Machine-learning estimates for materials that may not exist (not calculations):

Calculations on Cu(111) on InTaO4(010) with ML-r2SCAN+rVV10 with HSE06 band edges yield a Schottky barrier height for electrons of 2.0 eV.